Surrogate-model predictions

crystal & method & remark & work of separation [J/m²] \\
\hline
CuGaSe2(110) with a WC(10-11) overlayer & ML-predicted r²SCAN+rVV10 & this method failed a lab check: work of separation & 2.17 \\
LiCl(100) with a Cu(111) overlayer & ML-predicted r²SCAN+rVV10 & this method failed a lab check: work of separation & 0.35 \\
Fm-3m HfN(100) on Pm-3m TbHg(100) & ML-predicted r²SCAN+rVV10 & - & 2.4 \\
FeNi(101) with a TaNi3(100) overlayer & ML-predicted r²SCAN+rVV10 & - & 5.14 \\
Pm-3m SrMg(111) on Fm-3m TiC(100) & ML-predicted r²SCAN+rVV10 & - & 1.65 \\
Fd-3m ZrMo2(100) on Fm-3m CaO(100) & ML-predicted r²SCAN+rVV10 & this method failed a lab check: work of separation & 1.44 \\
AgCuS(110) with a WC(10-10) overlayer & ML-predicted r²SCAN+rVV10 & this method failed a lab check: work of separation & 1.87 \\
Ag(001) on a spinel-type MgGa2O4(001) substrate & ML-predicted r²SCAN+rVV10 & this method failed a lab check: a work of adhesion's change between two substrates & 0.82 \\